Approximate values from a learned model for materials that may not exist (not first-principles results):

ML-DFT-r2SCAN predicts that Cu₄MgO₃ (P2₁/m) has a FM stabilisation energy against the most favourable competing order of -14 meV per magnetic atom.

ML-DFT-PBEsol gives Nb5Cr3 (Im-3m) a FM stabilisation energy against the most favourable competing order of -3 meV per magnetic atom.

ML-r²SCAN+U predicts that Ba₂HgCoFe₂Br₁₄ (P1̄) has a FM stabilisation energy against the most favourable competing order of -5 meV per magnetic atom.

ML-DFT-r2SCAN gives CaLa₅Ni₂N₆ (P4/nmm) a FM stabilisation energy against the most favourable competing order of 0 meV per magnetic atom.

ML-r²SCAN+U predicts that LaFeBi2O6 (Imm2) has a FM stabilisation energy against the most favourable competing order of -98 meV per magnetic atom.

ML-DFT-r2SCAN gives Hf₂Co₁₇ (R3̄m) a FM stabilisation energy against the most favourable competing order of 103 meV per magnetic atom.

ML-DFT-r2SCAN predicts that Ta2Mn2FePd14 (I4/mcm) has a FM stabilisation energy against the most favourable competing order of -11 meV per magnetic atom.

ML-r²SCAN+U predicts that SrNi₂CrO₆ (Cmc2₁) has a FM stabilisation energy against the most favourable competing order of -18 meV per magnetic atom.

ML-HSE06+D3 predicts that MnAgVO₆ (P2/c) has a FM stabilisation energy against the most favourable competing order of -16 meV per magnetic atom.

ML-r²SCAN+U predicts that CrTiO₅ (Cc) has a FM stabilisation energy against the most favourable competing order of -4 meV per magnetic atom.

ML-DFT-r2SCAN gives SrLaCuN₂ (P3̄m1) a FM stabilisation energy against the most favourable competing order of -5 meV per magnetic atom.

ML-r²SCAN+rVV10 gives Pd₂CuZn₇ (P3̄m1) a FM stabilisation energy against the most favourable competing order of 3 meV per magnetic atom.